Estimates from a network trained on simulations for possibly hypothetical materials:

Formula & Space group & Case & Method & Remark & Result \\
\hline
body-centered cubic tantalum metal & - & isolated V impurity & ML-r2SCAN & - & solution enthalpy referenced to the pure solute element 0.31 eV \\
triclinic La$_{6}$Mo$_{12}$O$_{41}$ & #1 & - & ML-r2SCAN & - & ion-clamped dielectric constant (r²SCAN) 4.77 \\
tetragonal La$_{24}$Mg$_{2}$In$_{3}$S$_{3}$ & #82 & - & ML-r2SCAN & - & bulk elastic modulus 34.9 GPa \\
tetragonal Fe$_{2}$ZnCuC & #123 & - & ML-r2SCAN & - & shear modulus μ 80 GPa \\
trigonal FeScGaIrO$_{6}$ & #156 & - & ML-r2SCAN & - & predicted band gap 0.40 eV \\
Zr7MnCr16Si8 & Fm-3m & - & ML-r2SCAN & - & bulk elastic modulus 129 GPa \\
amorphous S60B30Al10 oxide & - & - & ML-r2SCAN+rVV10 & a learned potential made the glass & tensile modulus 43.5 GPa \\
Ca5As3F & I4/mcm & (112) surface, from the bulk band edges & ML-HSE06 & - & ionization potential 2.60 eV \\
AuGa2 on GaN(000-1) & - & - & ML-r2SCAN & - & interfacial energy γ 1.27 J/m2 \\
Ti$_{3}$Ga contact to α-Ga$_{2}$O$_{3}$(0001) & - & - & ML-r2SCAN with HSE06 band edges & this method failed a lab check & electron injection barrier -0.08 eV \\
GaVO4 & I41/a & (114) surface & ML-r2SCAN & - & E$_{surf}$ 0.62 J/m2 \\
Zn3Cd3In2Ga4Si6Sb18 & P1 & - & ML-r2SCAN & - & predicted band gap 0.67 eV \\
rhombohedral PbTiO$_{3}$ (PTO) & #148 & substitutional N on the O site (NO) & an ML model of the study of a defect (r2SCAN+rVV10, against HSE06's band edges, with one trapped carrier's self-interaction removed) & further charges may be stable & defect formation energy at mid-gap under the most favorable growth conditions 2.28 eV \\
orthorhombic ThScTaRe$_{2}$ & #51 & - & ML-r2SCAN & - & ΔE$_{f}$ -0.17 eV atom⁻¹ \\
hexagonal EuPdSb & #194 & - & ML-PBEsol & - & ρ(300 K) 33.6 uOhm cm \\
hexagonal silicon nitride (0001)/orthorhombic silver thioarsenate (010) stack & - & - & ML-r2SCAN+rVV10 with HSE06 band edges & - & barrier height for holes going from Si$_{3}$N$_{4}$ to Ag$_{3}$AsS$_{4}$ -0.50 eV \\